Machine-learning estimates for known or invented materials (not first-principles results).

ML-r2SCAN+rVV10 run on melt-quenched amorphous Ta23.8Zr5.6O70.6 (remark: a learned potential made the glass) finished: formation energy = -3.13 eV/atom
ML-r2SCAN+rVV10 run on melt-quenched amorphous arsenic-tellurium-selenium (32 at.% As, 57 at.% Te and 11 at.% Se) (remark: a learned potential made the glass) finished: formation energy = 0.10 eV/atom
ML-DFT-r2SCAN run on amorphous calcium-tantalum-boron (69 at.% Ca, 6 at.% Ta and 25 at.% B) (remark: a learned potential made the glass) finished: formation energy = -0.01 eV/atom
ML-r2SCAN+rVV10 run on melt-quenched amorphous Ta16.9Lu11.8Nb3.2O68.1 (remark: a learned potential made the glass) finished: formation energy = -3.29 eV/atom
ML-r2SCAN+rVV10 run on melt-quenched amorphous germanium-antimony-selenium (26 at.% Ge, 39 at.% Sb and 35 at.% Se) (remark: a learned potential made the glass) finished: formation energy = -0.03 eV/atom
ML-DFT-r2SCAN run on melt-quenched amorphous zirconium-boron-nitrogen (44 at.% Zr, 17 at.% B and 39 at.% N) (remark: a learned potential made the glass) finished: formation energy = -1.33 eV/atom
ML-r2SCAN+rVV10 run on melt-quenched amorphous arsenic-tellurium-selenium (26 at.% As, 58 at.% Te and 16 at.% Se) (remark: a learned potential made the glass) finished: formation energy = 0.09 eV/atom
ML-r2SCAN+rVV10 run on amorphous Si17As13Ge16Te54 (remark: a learned potential made the glass) finished: formation energy = 0.05 eV/atom
ML-r2SCAN+rVV10 run on amorphous In41As8Te51 (remark: a learned potential made the glass) finished: formation energy = -0.26 eV/atom
ML-r2SCAN+rVV10 run on amorphous Ga27As24Ge17Se32 (remark: a learned potential made the glass) finished: formation energy = -0.27 eV/atom
ML-r2SCAN+rVV10 run on amorphous Si47B32Ti21 oxide (remark: a learned potential made the glass) finished: formation energy = -2.89 eV/atom
ML-r2SCAN+rVV10 run on melt-quenched amorphous (Al0.86In0.14)2O3 (remark: a learned potential made the glass) finished: formation energy = -2.99 eV/atom
ML-r2SCAN+rVV10 run on melt-quenched amorphous Zr24.2Hf5.5La4.4O65.9 (remark: a learned potential made the glass) finished: formation energy = -3.71 eV/atom
ML-r2SCAN+rVV10 run on melt-quenched amorphous Si30.7Zr6.7O38.2N24.4 (remark: a learned potential made the glass) finished: formation energy = -2.24 eV/atom
ML-r2SCAN+rVV10 run on melt-quenched amorphous tantalum-tungsten-selenium (64 at.% Ta, 15 at.% W and 21 at.% Se) (remark: a learned potential made the glass) finished: formation energy = -0.11 eV/atom
ML-DFT-r2SCAN run on amorphous cobalt-niobium-copper-tungsten (74 at.% Co, 12 at.% Nb, 7 at.% Cu and 7 at.% W) (remark: a learned potential made the glass) finished: formation energy = 0.16 eV/atom